Rb2H4Se2IBr (space group Pmma, #51)
functional: ML-r2SCAN+rVV10
hole effective mass: 1.7 m₀

CuCr6Fe (space group P4/mmm, #123)
functional: ML-r²SCAN
predicted band gap: 0.0 eV

film of Au(111) on MoO3(100)
functional: ML-r2SCAN+rVV10 with HSE06 band edges
E_c − E_F at the interface: 0.4 eV

Ga2SrGeS6 (space group P1, #1)
functional: ML-r2SCAN+rVV10
predicted band gap: 3.0 eV

YAgHfS4 (space group Imma), Hf migration by the interstitial mechanism, charge: 2, path: the easiest
functional: ML-HSE06 on a learned potential's paths
migration energy: 1.4 eV

Na4Ge2S3O3 (space group P21, #4)
functional: ML-r²SCAN
r2SCAN electronic dielectric constant: 3.2

NbCsB2O6 (space group Pmn21, #31), W at the Nb position
functional: ML-HSE
remark: further charges may be stable
(+1/0) charge transition level above the VBM: 3.9 eV

VRh contact to 3C-SiC(110)
functional: ML-r2SCAN with HSE06 band edges
remark: this method failed a lab check
E_c − E_F at the interface: 0.6 eV

Pm-3m BaZrO3(110) on Fdd2 Au2O3(010)
functional: ML-r2SCAN+rVV10 with HSE06 band edges
valence band offset (BaZrO3 relative to Au2O3): -0.6 eV

Fe5Ag12Ca2 (space group R-3m, #166), (10-11) surface
functional: an ML model of the study of adsorption in HSE06+D4 (starting from r2SCAN's structures)
fluorine adsorption energy E_ads at the HSE06-D4 level: -1.8 eV

W7MoSe16 (space group P-6m2), Tm on W's site
functional: ML-r2SCAN+rVV10 with HSE06 band edges
remark: further charges may be stable; 4f levels left out
(+1/0) charge transition level above the VBM: 0.0 eV

GaCuZr4 (space group I422, #97), (211) surface
functional: ML-r²SCAN
surface energy: 1.8 J m-2

InGaAs (In content 56.25%)–In0.0625Al0.25Ga0.6875Sb heterointerface grown on In0.3125Al0.6875As0.4375Sb0.5625(001)
functional: ML-HSE06 + SOC
remark: this method failed a lab check
valence band offset (In0.5625Ga0.4375As relative to In0.0625Al0.25Ga0.6875Sb): -0.4 eV

ordered Sc2Te1.5S1.5 (space group Pmc21, #26)
functional: ML-r2SCAN+rVV10
formation enthalpy: -1.8 eV per atom

Ga4P3N (space group P-43m), P and Ga on each other's sites, charge: 0
functional: ML-r²SCAN
defect formation energy E_form of a closely spaced antisite pair: 2.7 eV

AuIn2(111)/1L-InSe junction
functional: ML-r2SCAN+rVV10
W_ad (unrelaxed): 0.3 J m-2

Fe2La2CP2 (space group Immm, #71)
functional: ML-r²SCAN
unscreened plasma frequency: 1.6 eV

RuZrCu2 (space group Fm-3m, #225)
functional: ML-r²SCAN
predicted band gap: 0.0 eV

La2BC2 (space group C2/m, #12)
functional: ML-GGA-PBEsol
electron-phonon resistivity at 300 K: 35 uOhm cm

Bi2RhSe2S (space group C2/c)
functional: ML-HSE
formation enthalpy: -0.4 eV per atom

Pd6Ni2In7Sc3Hf4 (space group Cmcm, #63)
functional: ML-r²SCAN
G-modulus: 51 GPa

ordered Cs0.75Li0.25H (space group P63/mmc, #194)
functional: ML-r²SCAN
bulk modulus K: 11 GPa

NiSc8Nd3O20 (space group P21/m, #11)
functional: ML-r2SCAN+U
hole effective mass: 5 m₀

MgS(100) on a MgGeO3(110) substrate
functional: ML-r2SCAN+rVV10 with HSE06 band edges
valence band offset (MgS relative to MgGeO3): 2.2 eV